Machine-learning estimates, not calculations

Within surrogate r2SCAN+rVV10, a cubic Cs$_{2}$GeF$_{6}$ (111)/fluorite ThO$_{2}$ (111) junction is found to have a work of interfacial separation of 0.19 J m⁻².

a hexagonal Tb (0001)/bcc Li (110) junction was studied in surrogate r2SCAN+rVV10, where its work of interfacial separation equals 1.46 J m⁻².

Within surrogate r2SCAN+rVV10, a film of Pt$_{3}$Sn (111) on Ta-terminated Ta$_{2}$N (0001) (ε-Fe2N structure) (remark: this method has passed no lab check, and failed one on pairs that react) is found to have a work of separation (WoS) of 5.52 J m⁻².

Within surrogate r2SCAN+rVV10, a hexagonal Ni$_{3}$N (10$\bar{1}$1)/tetragonal La$_{2}$Pd$_{2}$O$_{5}$ (100) junction (remark: this method failed a lab check: work of separation) is found to have a work of interfacial separation of 1.79 J m⁻².

a fcc Ni (110)/tetragonal AlGaAs$_{2}$ (112) [zincblende (110)] junction was studied in surrogate r2SCAN+rVV10 (remark: this method failed a lab check: work of separation), where its work of interfacial separation equals 2.56 J m⁻².

Within surrogate r2SCAN+rVV10, a hcp Lu (10$\bar{1}$0)/hexagonal CdSe (10$\bar{1}$0) junction (remark: this method failed a lab check: work of separation) is found to have a work of interfacial separation of 2.15 J m⁻².

an orthorhombic MoO$_{3}$ (100)/cubic Li$_{2}$AgSb (110) junction was studied in surrogate r2SCAN+rVV10, where its work of interfacial separation equals 1.19 J m⁻².

Within surrogate r2SCAN+rVV10, a hexagonal Nb$_{4}$AlC$_{3}$ (0001)/cubic TiW (100) [bcc (100)] junction is found to have a work of interfacial separation of 3.98 J m⁻².

Within surrogate r2SCAN+rVV10, a hexagonal NbN (10$\bar{1}$0)/tetragonal SrHBr (001) junction (remark: this method failed a lab check: work of separation) is found to have a work of interfacial separation of 0.36 J m⁻².

Within surrogate r2SCAN+rVV10, Pm-3m ZrRu(110) on I4/mcm TiSb2(110) is found to have a work of interfacial separation of 2.83 J m⁻².

a hexagonal LiPd (10$\bar{1}$0)/orthorhombic Ca$_{2}$SiO$_{4}$ (100) junction was studied in surrogate r2SCAN+rVV10 (remark: this method failed a lab check: work of separation), where its work of interfacial separation equals 1.32 J m⁻².

P4/mbm Mo3B2(100) on Fm-3m NbN(100) was studied in surrogate r2SCAN+rVV10, where its work of interfacial separation equals 4.6 J m⁻².

Within surrogate r2SCAN+rVV10, a cubic HfW$_{2}$ (110)/cubic AlP (110) junction (remark: this method failed a lab check: work of separation) is found to have a work of interfacial separation of 3.65 J m⁻².

Within surrogate r2SCAN+rVV10, a monoclinic V$_{2}$O$_{5}$ (001)/CaFe2O4-type SrY$_{2}$O$_{4}$ (100) junction is found to have a work of interfacial separation of 0.83 J m⁻².

a film of CuZn (110) on GaPO$_{4}$ (01$\bar{1}$2) (berlinite structure) was studied in surrogate r2SCAN+rVV10 (remark: this method failed a lab check: a work of adhesion's change between two substrates), where its work of separation (WoS) equals 0.81 J m⁻².

Within surrogate r2SCAN+rVV10, a cubic RuSi (110)/orthorhombic Ca$_{2}$SnO$_{4}$ (101) junction is found to have a work of interfacial separation of 1.83 J m⁻².

an orthorhombic LiB$_{3}$O$_{5}$ (100)/cubic K$_{2}$Pt (110) junction was studied in surrogate r2SCAN+rVV10, where its work of interfacial separation equals 1.08 J m⁻².

Within surrogate r2SCAN+rVV10, a trigonal Ta$_{2}$C (01$\bar{1}$1)/orthorhombic Ag$_{3}$Sn (100) junction is found to have a work of interfacial separation of 2.31 J m⁻².

Fm-3m TiN(100) on I4/m Ta4N5(001) was studied in surrogate r2SCAN+rVV10, where its work of interfacial separation equals 4 J m⁻².

Within surrogate r2SCAN+rVV10, an orthorhombic Zr$_{2}$Se (010)/rhombohedral SnSb$_{2}$Te$_{4}$ (0001) junction (remark: this method failed a lab check: work of separation) is found to have a work of interfacial separation of 1.83 J m⁻².

a bcc Mo (110)/orthorhombic YGe$_{3}$ (001) junction was studied in surrogate r2SCAN+rVV10, where its work of interfacial separation equals 3.44 J m⁻².

Within surrogate r2SCAN+rVV10, an orthorhombic Ag$_{3}$Sn (001)/TaN (10$\bar{1}$1) [P$\bar{6}$2m] junction is found to have a work of interfacial separation of 1.78 J m⁻².

a cubic LaPd$_{3}$ (111)/tetragonal MnAl (001) junction was studied in surrogate r2SCAN+rVV10, where its work of interfacial separation equals 2.83 J m⁻².

a film of Pt (111) on V-terminated V$_{3}$Si (001) (A15 structure) was studied in surrogate r2SCAN+rVV10 (remark: this method has passed no lab check, and failed one on pairs that react), where its work of separation (WoS) equals 5.05 J m⁻².

Within surrogate r2SCAN+rVV10, a cubic RuSi (100)/antifluorite Na$_{2}$O (111) junction is found to have a work of interfacial separation of 0.93 J m⁻².

a fcc Co (100)/orthorhombic Nb$_{2}$B$_{3}$ (010) junction was studied in surrogate r2SCAN+rVV10, where its work of interfacial separation equals 4.32 J m⁻².

Within surrogate r2SCAN+rVV10, a hexagonal Mg (10$\bar{1}$0)/rhombohedral MgTiO$_{3}$ (01$\bar{1}$2) junction (remark: this method failed a lab check: work of separation) is found to have a work of interfacial separation of 1.1 J m⁻².

Within surrogate r2SCAN+rVV10, a tetragonal TiAl (101)/CsCl-type SmRh (111) junction is found to have a work of interfacial separation of 3.41 J m⁻².

Within surrogate r2SCAN+rVV10, a cubic TiW (110) [bcc (110)]/tetragonal ZnGeP$_{2}$ (110) junction (remark: this method failed a lab check: work of separation) is found to have a work of interfacial separation of 3.19 J m⁻².

Within surrogate r2SCAN+rVV10, a cubic VN (100)/trigonal BaMg$_{2}$P$_{2}$ (10$\bar{1}$1) junction (remark: this method failed a lab check: work of separation) is found to have a work of interfacial separation of 0.89 J m⁻².

a cubic LaSn$_{3}$ (110)/cubic InSb (110) junction was studied in surrogate r2SCAN+rVV10 (remark: this method failed a lab check: work of separation), where its work of interfacial separation equals 1.23 J m⁻².

a hexagonal Pt$_{2}$B (10$\bar{1}$0)/fcc Rh (100) junction was studied in surrogate r2SCAN+rVV10, where its work of interfacial separation equals 4.36 J m⁻².